Surrogate-model predictions

| crystal | space group | case | functional | remark | result |
|---|---|---|---|---|---|
| hexagonal lanthanum oxide | - | nearest-neighbor P_La–Be_La pair | surrogate DFT-HSE06 | shallow levels aren't counted | trap level Et − Ev (3-/4-) 4.96 eV |
| wurtzite ZnO | P63mc | N on O's site next to Y on Zn's site | ML-estimated DFT-HSE06 | shallow levels aren't counted | trap level Et − Ev (4+/1+) 0 eV |
| rutile (titanium dioxide) | - | vanadium in an interstitial position neighboring titanium-site scandium | ML-DFT-HSE06 | - | complex binding energy (Sc_Ti[1-] + vanadium_i[2+] -> (Sc_Ti-vanadium_i)[1+], energy released on pairing) 0.29 eV |
| cubic zinc sulfide | - | nearest-neighbor Re_Zn–N_S pair | surrogate DFT-HSE06 | - | complex binding energy (N_S[1-] + Re_Zn[0] -> (N_S-Re_Zn)[1-], energy released on pairing) 0.41 eV |
| 4H-SiC | P63mc | As on Si's site next to S on C's site | ML-predicted DFT-HSE06 | - | complex binding energy (As_Si[1+] + S_C[0] -> (As_Si-S_C)[1+], energy released on pairing) 1.05 eV |
| ordered Hf0.5Zr0.5O2 | Pc, #7 | nearest-neighbor Ga_Hf–Br_O pair, compositionally ordered alloy | ML-estimated DFT-HSE06 | - | complex binding energy (Br_O[3+] + Ga_Hf[1-] -> (Br_O-Ga_Hf)[2+], energy released on pairing) 1.75 eV |
| zinc-blende InP | F-43m | interstitial H next to interstitial Li | ML-predicted DFT-HSE06 | shallow levels aren't counted | trap level Et − Ev (2+/0) 0.82 eV |
| Pt | Fm-3m | He migration by the interstitial mechanism, fcc | surrogate DFT-r2SCAN | - | migration barrier 0.66 eV |
| h-BN | P63/mmc | Cl on N's site next to Na on B's site | estimated DFT-HSE06 | - | complex binding energy (Cl_N[0] + Na_B[2-] -> (Cl_N-Na_B)[2-], energy released on pairing) 2.42 eV |
| monoclinic hafnium oxide | P21/c, #14 | nearest-neighbor Ca_Hf–C_Hf pair | ML-DFT-HSE06 | - | complex binding energy (C_Hf[1+] + Ca_Hf[0] -> (C_Hf-Ca_Hf)[1+], energy released on pairing) 1.52 eV |
| zinc-blende gallium arsenide | F-43m, #216 | nearest-neighbor Fe_Ga–Be_Ga pair | ML-estimated DFT-HSE06 | shallow levels aren't counted | trap depth Ec − Et (1-/2-) 0.55 eV |
| diamond (carbon) | - | nearest-neighbor Cl_i–Mg_C pair | ML-estimated DFT-HSE06 | - | complex binding energy (Mg_C[1-] + Cl_i[0] -> (Mg_C-Cl_i)[1-], energy released on pairing) 4.36 eV |
| CaF2 | Fm-3m | La on Ca's site next to interstitial Mn | ML-predicted DFT-HSE06 | - | complex binding energy (neutral pair from neutral constituents, energy released on pairing) 1.66 eV |
| 2H-tungsten diselenide | P63/mmc, #194 | nearest-neighbor Te_Se–N_Se pair | ML-predicted DFT-HSE06 | shallow levels aren't counted | trap level Et − Ev (0/1-) 0.32 eV |
| α-alumina | - | nearest-neighbor Na_Al–C_Al pair | estimated DFT-HSE06 | - | complex binding energy (C_Al[1-] + Na_Al[2-] -> (C_Al-Na_Al)[3-], energy released on pairing) -0.08 eV |
| diamond-cubic germanium | Fd-3m, #227 | nearest-neighbor O_i–Cr_Ge pair | ML-estimated DFT-HSE06 | - | complex binding energy (neutral pair from neutral constituents, energy released on pairing) 0.38 eV |